Estimated by a model fitted to DFT

When Br on O's site next to La on Al's site in alpha-Al2O3 (space group R-3c) is calculated with ML-predicted HSE06, the stabilization energy of the pair in Br_O(-1) + La_Al(0) → Br_O–La_Al(-1) is 0.91 eV.
We ran ML-HSE06 on Li on Hf's site next to interstitial Li in baddeleyite-type HfO2 and found that its pair binding energy for a Fermi level at mid-gap is 1.87 eV.
When As replacing a Hf atom paired with a La atom occupying a Hf site in Hf0.5Zr0.5O2 in hafnia's polar orthorhombic form, with Hf and Zr in alternate (001) planes is calculated with ML-HSE06 (remark: shallow levels aren't counted), the energy of the -2/-4 transition above the valence band top is 4.89 eV.
When the W_La-V_O pair in rhombohedral LaAlO3 is calculated with ML-estimated HSE06, the binding energy (positive if they attract) (between neutral defects) is 0.63 eV.
We ran ML-r2SCAN on N migration by the vacancy mechanism in GaP (space group F-43m) (zinc-blende, on P's site, paired with a vacancy of P, charge -2) and found that its migration barrier is 2.67 eV.
We ran ML-estimated HSE06 on the first-neighbour pair formed by a single Sc atom replacing Mg and Nb occupying one Mg site in MgO (space group Fm-3m) and found that its pair binding energy (Nb_Mg(0) + Sc_Mg(0) → Nb_Mg–Sc_Mg(0)) is 0.55 eV.
When the Mn_Ga-Zn_Ga pair in wurtzite GaN (space group P63mc) is calculated with ML-predicted HSE06 (remark: shallow levels aren't counted), the +1/0 level relative to the VBM is 0.86 eV.
We ran estimated HSE06 on the P_Zn-Co_i pair in zincite (ZnO) and found that its binding energy when E_F lies at the valence band's top is -2.34 eV.
We ran ML-predicted HSE06 on a nearest-neighbor pair of a Mo atom occupying a Ga site and a Cl atom occupying an O site in beta-Ga2O3 (space group C2/m) and found that its binding energy (positive if they attract) (Cl_O(+1) + Mo_Ga(+2) → Cl_O–Mo_Ga(+3)) is -1.03 eV.
We ran ML-estimated r2SCAN on migration of interstitial Sb in BeO (space group P63mc) (wurtzite, charge +1) and found that its rate-limiting migration barrier is 1.44 eV.
When a complex of Ga substituting for C and substitutional S on the Si sublattice in 4H-SiC (space group P63mc) is calculated with ML-predicted HSE06, the pair binding energy (Ga_C(-1) + S_Si(+1) → Ga_C–S_Si(0)) is 1.72 eV.
We ran estimated HSE06 on the first-neighbour pair formed by Y occupying one B site and the Mo_B substitutional defect in BN (space group F-43m) (remark: shallow levels aren't counted) and found that its (+2/+1) level measured from the valence band maximum is 2.08 eV.
When Y migration by the interstitial mechanism in SiGe (space group F-43m) (ordered zinc-blende, charge +1) is calculated with ML-r2SCAN, the diffusion barrier is 1.66 eV.
When the nearest-neighbour pair of the Na interstitial and Fe occupying one Ge site in quartz-type GeO2 is calculated with surrogate HSE06 (remark: shallow levels aren't counted), the transition level above valence band (+1/0) is 2.17 eV.
When the C_Si substitutional defect next to substitutional Be on the Si site in beta-Si3N4 is calculated with ML-estimated HSE06 (remark: shallow levels aren't counted), the transition level above valence band (0/-1) is 1.08 eV.
We ran estimated HSE06 on the C_Zr-Li_Zr pair in monoclinic ZrO2 and found that its neutral-state association energy is 1.41 eV.
When a single C interstitial next to substitutional Ti on the Sn site in cassiterite (SnO2) is calculated with ML-HSE06, the binding energy for Ti_Sn(0) + C_i(0) → Ti_Sn–C_i(0) is 0.78 eV.
We ran ML-estimated HSE06 on a complex of Pt in place of one Si atom and interstitial Cl in silicon and found that its pair binding energy (Pt_Si(-1) + Cl_i(+1) → Pt_Si–Cl_i(0)) is 1.23 eV.
When the 1NN complex of substitutional C on the As site with an extra Ni atom between lattice sites in zinc-blende GaAs is calculated with ML-estimated HSE06, the binding energy, neutral complex from neutral partners is 0.76 eV.
We ran ML-HSE06 on P on the O sublattice with Ga on the Si sublattice as its nearest neighbour in low quartz (SiO2) (remark: shallow levels aren't counted) and found that its transition level above valence band (+4/+2) is 0.94 eV.
When a Cl_O substitution paired with substitutional Se on the O sublattice in bixbyite Y2O3 is calculated with ML-estimated HSE06 (remark: shallow levels aren't counted), the location of ε(+2/+1) above the valence band edge is 1.28 eV.
When an interstitial Fe atom as a nearest neighbour of a single O atom replacing S in bulk 2H-WS2 is calculated with ML-predicted HSE06, the binding energy (positive if they attract) (O_S(0) + Fe_i(+2) → O_S–Fe_i(+2)) is 0.07 eV.
We ran surrogate HSE06 on a missing Zn atom paired with a K_i interstitial in zinc-blende ZnSe and found that its binding energy associated with v_Zn(-2) + K_i(+1) → v_Zn–K_i(-1) is 1.37 eV.
When Nb on Cu's site next to Sr on Cu's site in cuprite Cu2O is calculated with ML-predicted HSE06, the fixed-charge binding energy (q = -1) is 0.43 eV.
When Hf on interstitial sites [0] in Ge (diamond-cubic) is calculated with ML-estimated r2SCAN, the migration barrier is 1.76 eV.
When an Ag_La substitution paired with titanium at a lanthanum site in hexagonal La2O3 is calculated with ML-HSE06 (remark: shallow levels aren't counted), the position of the -1/-2 level above the VBM is 4.11 eV.
When a single F interstitial adjacent to an extra N atom between lattice sites in C (space group Fd-3m) is calculated with ML-estimated HSE06, the binding energy (positive if they attract) (between neutral defects) is 4.14 eV.
We ran surrogate HSE06 on a nearest-neighbor pair of a vacant Hf site and Al substituting for Hf in hafnon, HfSiO4 and found that its binding energy of the +1 complex is 1 eV.
We ran ML-predicted HSE06 on gallium in place of one aluminum atom next to an extra, interstitial beryllium atom in wurtzite AlN (space group P63mc) and found that its binding energy (positive if they attract) (Fermi level at the conduction band's bottom) is 0.22 eV.
We ran surrogate HSE06 on a Mn_i interstitial beside interstitial Mn in zinc-blende BAs and found that its binding energy (Fermi level at mid-gap) is 0.54 eV.
We ran surrogate HSE06 on a complex of substitutional aluminum on the cadmium sublattice and the cadmium vacancy in zinc-blende CdTe (space group F-43m) and found that its E_B (neutral) is 1.3 eV.
We ran ML-estimated HSE06 on Nb on Si's site next to interstitial Mn in sinoite (Si2N2O) and found that its binding energy of the neutral pair is 1.39 eV.